Learned estimates of DFT results for real and hypothetical materials:

| compound | space group | case | theory | remark | result |
|---|---|---|---|---|---|
| monoclinic MgP7(100) | P21/c | from the bulk band edges | ML-DFT-HSE06 | - | IP 4.94 eV |
| gold (001)/bismuth oxychloride (001) (matlockite type) interface | - | - | ML-r2SCAN+rVV10 with HSE06 band edges | - | Schottky barrier Φn 0.23 eV |
| a-Ta0.7B0.3O2.2/gallium nitride heterojunction | - | - | ML-r2SCAN with hybrid band edges | a learned potential made the glass; this method failed a lab check | CBO (Ta0.7B0.3O2.2 − GaN) 1.44 eV |
| aluminum (111) contact to tin diselenide monolayer | - | - | ML-r2SCAN+rVV10 with HSE06 band edges | this method failed a lab check | Schottky barrier Φn 0.43 eV |
| triclinic Ti13ZnSi3C8 | P-1 | - | ML-DFT-PBEsol | - | K0 178 GPa |
| orthorhombic Ag2SiSeS2 | Imm2 | neutral Ag vacancy defect (Vac_Ag), Ag-rich | ML-r2SCAN+rVV10 | - | energy of formation 0.36 eV |
| monoclinic SnSi2S6 | C2/c | - | ML-r2SCAN+rVV10 | - | electron band mass 0.71 m0 |
| TlCd2Br5 | I4/mcm | (101) surface, from the bulk band edges | ML-DFT-HSE06 | - | IP 7.24 eV |
| Ag2HfGeO5 | Pnma | - | ML-r2SCAN+rVV10 | - | mh 4.2 m0 |
| tetragonal Ti5Zn10Ga2Re6W | P4mm | - | ML-DFT-r2SCAN | - | E_f -0.21 eV atom⁻¹ |
| melt-quenched amorphous HfAl (atomic ratio Hf:Al = 56:44, density 2.305 g/cm³) | - | - | ML-r2SCAN+rVV10 | a learned potential made the glass | E_form -0.10 eV atom⁻¹ |
| monoclinic SrHgSb(20-3) | C2/m | - | ML-RPBE | - | hydrogen adsorption energy calculated with the RPBE functional 0.32 eV |